Estimates, from a fitted model

Columns: ML-estimated Debye temperature [K]; ML-estimated modulus of rigidity [gigapascals]; ML-estimated thermal conductivity [W/(m K)]; ML-estimated bulk modulus B [gigapascals]; ML-estimated mean atomic volume [Å³ per atom]
MnTeIr 190, 32, 8.3, 100, 20.0
LaMgZnP3O7 420, 39, 1.88, 77, 13.59
CaFe2Sb1.9P0.1 230, 24, 2.10, 59, 20.4
Lu3Al 200, 32, 11.6, 60, 25.4
La3Si4O4 380, 46, 7.5, 100, 18.25
Ti0.95Ta0.05Mg1.97 390, 35, 19.7, 60, 20.7
As2CePt2 230, 46, 9.2, 120, 18.86
tetragonal HfZr2Cu4 (I4/mmm, no. 139) 300, 51, 17.2, 120, 16.17
NbReGe 320, 100, 7.8, 230, 15.59
monoclinic Li3Ni2VO6 (C2/m, no. 12) 590, 65, 2.99, 120, 9.15
Ru2Au 350, 100, 46.4, 240, 14.78
RbFe2Se2 200, 17, 1.28, 33, 22.9
GeS0.6Se0.4 240, 22, 1.42, 39, 21.4
ScBiSSeO (P4/nmm) 230, 32, 1.32, 71, 20.4
Au1.9Ag0.1O3 260, 40, 8.2, 100, 13.04
NbVCoSi 440, 100, 14.7, 210, 13.54